Estimated by a model fitted to DFT

- GaAs(110) on a LaLuO3(100) substrate: ML-estimated r2SCAN+rVV10 work of separation 1.45 J/m²